Approximate values from a learned model for real and hypothetical materials (not first-principles results):

AlP (100) (F-43m) on a GeAsSe (001) (Pnna) substrate; ML-r²SCAN+rVV10 with HSE06 band edges; valence offset (film less substrate): 0.62 eV
AgInSe₂ (110) (I-42d) on an AlInP₂ (100) (P-4m2) [zincblende (110)] substrate; ML-r²SCAN+rVV10 with HSE06 band edges; valence offset (film less substrate): 0.06 eV
InI (001) (Cmcm) on a WSe₂ (0001) (P6₃/mmc) substrate; ML-r²SCAN+rVV10 with HSE06 band edges; valence offset (film less substrate): 0.25 eV
CaO (100) (Fm-3m) on a Ge (110) (Fd-3m) substrate; ML-r²SCAN+rVV10 with HSE06 band edges; valence offset (film less substrate): -2.74 eV
InGaSb₂ (112) (P-4m2) [zincblende (110)] on a BaTiO₃ (010) (Amm2) substrate; ML-r²SCAN+rVV10 with HSE06 band edges; valence offset (film less substrate): 3.38 eV
BP (100) (F-43m) on an Ag₂MoO₄ (110) (Fd-3m) substrate; ML-r²SCAN+rVV10 with HSE06 band edges; valence offset (film less substrate): 1.23 eV
CrGeTe₃ (0001) (R-3) on a Bi₂Te₂Se (0001) (R-3m) substrate; ML-r²SCAN+rVV10 with HSE06 band edges; valence offset (film less substrate): 0.16 eV
HfGeO₄ (001) (I4₁/a) on a SrCN₂ (01-12) (R-3m) substrate; ML-r²SCAN+rVV10 with HSE06 band edges; valence offset (film less substrate): -2.18 eV
BAs (111)B (F-43m) on a CrP (100) (Fm-3m) substrate; ML-r²SCAN+rVV10 with HSE06 band edges; valence offset (film less substrate): 0.57 eV
I4/mmm La2O2Te(102) on Pnma CaZrO3(010); ML-r²SCAN+rVV10 with HSE06 band edges; valence offset (film less substrate): 2.86 eV
BaMg₂P₂ (10-11) (P-3m1) on an InSe (0001) (P6₃/mmc) substrate; ML-r²SCAN+rVV10 with HSE06 band edges; valence offset (film less substrate): 1.22 eV
MoSe₂ (0001) (P6₃/mmc) on a Bi₂TeO₆ (110) (Cmce) substrate; ML-r²SCAN+rVV10 with HSE06 band edges; valence offset (film less substrate): 1.73 eV
ZnIn₂Te₄ (001) (I-4) on a SiC (110) (F-43m) substrate; ML-r²SCAN+rVV10 with HSE06 band edges; valence offset (film less substrate): 0.90 eV
Ag₂BaSnSe₄ (100) (I222) on a CuInSe₂ (103) (I-42d) substrate; ML-r²SCAN+rVV10 with HSE06 band edges; valence offset (film less substrate): 0.56 eV
Ga₂AsP (100) (P-4m2) [zincblende (110)] on a Si₃Ge (112) (P-4m2) [diamond structure (110)] substrate; ML-r²SCAN+rVV10 with HSE06 band edges; valence offset (film less substrate): -0.32 eV
ZrO₂ (110) (Fm-3m) on a La₂O₃ (0001) (P-3m1) substrate; ML-r²SCAN+rVV10 with HSE06 band edges; valence offset (film less substrate): -0.10 eV
NbO₂ (100) (I4₁/a) on an InSe (0001) (R3m) substrate; ML-r²SCAN+rVV10 with HSE06 band edges; valence offset (film less substrate): 0.29 eV
R-3 ZnSnF6(01-12) on P42/mnm MgF2(100), fit 2; ML-r²SCAN+rVV10 with HSE06 band edges; valence offset (film less substrate): 0.50 eV
GaAs (111)B (F-43m) on a CaMg₂N₂ (0001) (P-3m1) substrate; ML-r²SCAN+rVV10 with HSE06 band edges; valence offset (film less substrate): 0.49 eV
SiGe (110) (F-43m) on a Li₂CN₂ (101) (I4/mmm) substrate; ML-r²SCAN+rVV10 with HSE06 band edges; valence offset (film less substrate): 2.26 eV
HfS₂ (0001) (P-3m1) on a GaF₃ (0001) (R-3c) substrate; ML-r²SCAN+rVV10 with HSE06 band edges; valence offset (film less substrate): 5.86 eV
P-3m1 SnS2(0001) on P31c Ge3N4(10-10); ML-r²SCAN+rVV10 with HSE06 band edges; valence offset (film less substrate): -0.94 eV
IrP₃ (110) (Im-3) on a La₂TiO₅ (010) (Pnma) substrate; ML-r²SCAN+rVV10 with HSE06 band edges; valence offset (film less substrate): 3.84 eV
Lu₂O₃ (110) (Ia-3) on an AgAlO₂ (10-10) (P6₃/mmc) substrate; ML-r²SCAN+rVV10 with HSE06 band edges; valence offset (film less substrate): -0.32 eV